# Neural-network predictions for real and hypothetical materials

ML-r2SCAN meta-GGA run on Si0.9Zr0.05Sc0.05O1.98 glass (remark: a learned potential made the glass) finished: εs = 4.42